Estimates for ideal, clean interfaces

F-43m NiMnSb(100) on P-31m Ta2N(11-2-1) / ML-r2SCAN+rVV10 / work of separation W_sep: 3.5 J m⁻²
hexagonal YCu5 (0001) deposited on NaCl-type ThGe (100) / ML-r2SCAN+rVV10 / work of separation W_sep: 2.4 J m⁻²
tetragonal WSi2 (001) deposited on orthorhombic RuAs2 (101) / ML-r2SCAN+rVV10 (remark: this method failed a lab check: work of separation) / work of separation W_sep: 3.2 J m⁻²
cubic Fe (111) deposited on cubic PtSn2 (111) / ML-r2SCAN+rVV10 / work of separation W_sep: 2.4 J m⁻²